Machine-learning estimates, not calculations

ScGe$_{2}$ (010) [Cmcm]/Mo$_{3}$B$_{2}$ (100) [P4/mbm] stack by ML-predicted r2SCAN+rVV10 -> interfacial work of separation 4.1 J m⁻²
I4/mmm ZrH2(101) on R-3m PtCoO2(01-12) by ML-predicted r2SCAN+rVV10 -> interfacial work of separation 2.76 J m⁻²
P63/mmc La(0001) on Pm-3m VTc(111) by ML-predicted r2SCAN+rVV10 -> interfacial work of separation 3.54 J m⁻²
NiTe$_{2}$ (0001) [P-3m1]/PbTiO$_{3}$ (100) [P4mm] stack by ML-predicted r2SCAN+rVV10 (remark: this method failed a lab check: work of separation) -> interfacial work of separation 0.39 J m⁻²